Machine-learning estimates for real and hypothetical materials (not simulated directly):

With ML-r²SCAN, we obtain for a-Si14.3Ta13.4Sc4.1O68.2 (remark: a learned potential made the glass) an estimated bandgap energy with band tails included of 3.92 eV.

With ML-r²SCAN, we obtain for amorphous As54Ni40Sc6 oxide (remark: a learned potential made the glass) an estimated bandgap energy with band tails included of 3.12 eV.

With ML-HSE06, we obtain for a-Si20.1Y12.1Sc5.7O52.8N9.3 (remark: a learned potential made the glass) an estimated bandgap energy with band tails included of 4.75 eV.

With ML-r²SCAN, we obtain for a-Ge29Ti4.3O66.7 (remark: a learned potential made the glass) an estimated bandgap energy with band tails included of 3.73 eV.

With ML-r²SCAN, we obtain for a-Si30.6Mg4.2O65.3 (remark: a learned potential made the glass) an estimated bandgap energy with band tails included of 4.74 eV.

Calculations on amorphous Al61As23Mg10Ti6 oxide with ML-r²SCAN (remark: a learned potential made the glass) yield an estimated bandgap energy with band tails included of 3.46 eV.

Calculations on amorphous arsenic-tellurium-selenium (30 at.% As, 56 at.% Te and 14 at.% Se) with ML-r²SCAN+D3 (remark: a learned potential made the glass) yield an estimated electronic band gap ignoring tail states of 1.05 eV.

With ML-HSE06, we obtain for amorphous gallium-germanium-tellurium (27 at.% Ga, 11 at.% Ge and 62 at.% Te) (remark: a learned potential made the glass) an estimated electronic band gap ignoring tail states of 1.50 eV.

Calculations on amorphous germanium-antimony-tellurium (10 at.% Ge, 23 at.% Sb and 67 at.% Te) with ML-HSE06 (remark: a learned potential made the glass) yield an estimated electronic band gap ignoring tail states of 1.17 eV.

Calculations on amorphous gallium-germanium-silicon-sulfur (15 at.% Ga, 28 at.% Ge, 8 at.% Si and 49 at.% S) with ML-r²SCAN+D3 (remark: a learned potential made the glass) yield an estimated electronic band gap ignoring tail states of 1.75 eV.

With ML-r²SCAN+D3, we obtain for amorphous germanium-antimony-selenium (15 at.% Ge, 33 at.% Sb and 52 at.% Se) (remark: a learned potential made the glass) an estimated electronic band gap ignoring tail states of 1.35 eV.

With ML-r²SCAN, we obtain for a-Si26.9Al9O57.7N6.4 (remark: a learned potential made the glass) an estimated bandgap energy with band tails included of 4.21 eV.

Calculations on a-Si23.7Al7.1Mg2.5Ti2.1O64.7 with ML-HSE06 (remark: a learned potential made the glass) yield an estimated bandgap energy with band tails included of 4.70 eV.

With ML-HSE06, we obtain for a-Sc27Si8.5Ta3.1O54.1N7.4 (remark: a learned potential made the glass) an estimated bandgap energy with band tails included of 4.42 eV.

Calculations on amorphous S70La17V13 oxide with ML-HSE06 (remark: a learned potential made the glass) yield an estimated bandgap energy with band tails included of 4.35 eV.

With ML-HSE06, we obtain for amorphous Ge82Mg10Ti8 oxide (remark: a learned potential made the glass) an estimated bandgap energy with band tails included of 4.57 eV.